ML estimates for materials that may not exist.

crystal & space group & case & theory & remark & result \\
\hline
trigonal FeIn$_{3}$Ga$_{6}$O$_{12}$N$_{2}$ & #156 & temperature: 300 & ML-DFT-r2SCAN & - & mean lattice thermal conductivity with one isotope of each element at 300 K by the Boltzmann equation in r2SCAN 18.9 W/(m K) \\
a-Ga$_{0.04}$Sb$_{0.4}$Se$_{0.56}$ & - & - & ML-r2SCAN+rVV10 & a learned potential made the glass & formation energy -0.21 eV/atom \\
RbNb5O13 & Pbcm & - & ML-DFT-r2SCAN & - & hole mass 7.1 m_e \\
junction between gallium antimonide and CdTe$_{0.375}$S$_{0.625}$, coherently strained to (001)-oriented GaSb & - & - & ML-HSE06 + SOC & this method failed a lab check & hole barrier from the first layer into the second 1.12 eV \\
monoclinic samarium sesquitelluride (Sm$_{2}$Te$_{3}$) & #12 & - & ML-DFT-HSE06 & 4f levels left out & predicted band gap 1.15 eV \\
hexagonal BaCo$_{12}$O$_{19}$ & #194 & - & an ML model of a calculation of effective masses (r2SCAN on HSE06's structure, without spin-orbit coupling) & - & mean hole mass 11.0 mₑ \\
monoclinic Ca$_{2}$CdRuO$_{6}$ & #14 & - & ML-DFT-r2SCAN & - & plasma frequency 0.77 eV \\
KSc(CO3)2 & I-42d & at 300 K & ML-DFT-r2SCAN & - & isotopically pure lattice thermal conductivity 1.25 W/(m K) \\
CuAu-I-type platinum manganese (101)/trigonal gallium phosphate (0001) interface & - & - & ML-r2SCAN+rVV10 with HSE06 band edges & this method failed a lab check & electron barrier 2.45 eV \\
Pt$_{3}$Ru/a-Al$_{2}$O$_{3}$ stack & - & - & ML-DFT-r2SCAN & a learned potential made the glass & unrelaxed work of separation 1.30 J/m² \\
monoclinic Sc$_{2}$Al$_{3}$Si$_{2}$ & #12 & - & ML-r2SCAN, quasi-harmonic to first order & - & mean linear thermal expansion at 300 K by r2SCAN 11.4 10⁻⁶/K \\
monolayer InSe on Re(0001) & - & - & ML-r2SCAN+rVV10 & - & unrelaxed work of separation 2.33 J/m² \\
grossite calcium dialuminate (110)/cubic zinc sulfide (110) heterostructure & - & - & ML-r2SCAN+rVV10 with HSE06 band edges & - & valence offset (film less substrate) -1.77 eV \\
monoclinic Ba$_{12}$Pd$_{5}$Ag (112) surface & #12 & - & ML-DFT-r2SCAN & - & work function 2.37 eV \\
EuSi & Cmcm & (021) surface & ML-r2SCAN+rVV10 & - & work function 2.39 eV \\
tetragonal Ca$_{2}$Pd$_{7}$AlAs$_{3}$ (114) surface & #119 & - & ML-DFT-r2SCAN & - & surface energy 1.08 J/m² \\